# Properties predicted by machine learning for materials that may not exist

We ran ML-r2SCAN+rVV10 on the (110) Ba$_{4}$Te$_{4}$O$_{13}$ surface (Ima2, orthorhombic) and found that its surface energy γ is 0.7 J/m2.
We ran ML-r2SCAN+rVV10 on the (110) BeZn$_{3}$Te$_{4}$ surface (I-42m, tetragonal) and found that its surface energy γ is 0.5 J/m2.
We ran ML-r²SCAN on the (011) Mg$_{15}$SnTe$_{8}$S$_{8}$ surface (C2, monoclinic) and found that its surface energy γ is 0.4 J/m2.
We ran ML-r²SCAN on the (211) Th$_{2}$V surface (I4/mcm, tetragonal) and found that its surface energy γ is 1.2 J/m2.
We ran ML-r²SCAN on the (20-1) surface of K2Gd2In4CoRh (C2/m) and found that its surface energy γ is 0.4 J/m2.
We ran ML-r²SCAN on the (10-14) Pr$_{5}$Th$_{3}$N$_{8}$ surface (R-3m, rhombohedral) and found that its surface energy γ is 1.0 J/m2.
We ran ML-r²SCAN on the (111) surface of Na4Ge7Ga6 (Im-3m) and found that its surface energy γ is 0.5 J/m2.
When the (001) Ag$_{2}$InAlTe$_{2}$Se$_{2}$ surface (C2, monoclinic) is calculated with ML-r²SCAN, the surface energy γ is 0.3 J/m2.